Estimated by a model fitted to DFT

Ag on C's site next to Ag on Si's site in 3C-SiC (F-43m) was studied in ML-estimated HSE06 (remark: shallow levels aren't counted), where its distance of the +1/0 level below the conduction band equals 1.74 eV. Migration of interstitial gold in ZnTe (F-43m) (zinc-blende, charge +1) was studied in ML-estimated HSE06, where its rate-limiting migration barrier equals 0.39 eV.